ML estimates for real and hypothetical materials (not calculations):

Calculations on amorphous Ge24Sb10Se50S16 with an ML model of a learned potential yield a mass density ρm of 4.0 g cm⁻³.
Calculations on amorphous B85Sb8Hf7 oxynitride with 50% N with ML-r2SCAN+rVV10 (remark: a learned potential made the glass) yield an elastic modulus (E) of 86 GPa.
Calculations on P42/nmc ZrO2(100) on Cm AlGa3N4(010) [wurtzite (11-20)] with ML-r2SCAN+rVV10 with HSE06 band edges yield a valence-band edge of ZrO₂ above that of AlGa₃N₄ of -1.9 eV.
Calculations on Ta₁₀V₅Fe₉Cu₆ in R3̄m, rhombohedral with ML-r2SCAN yield a formation energy of 0.0 eV per atom.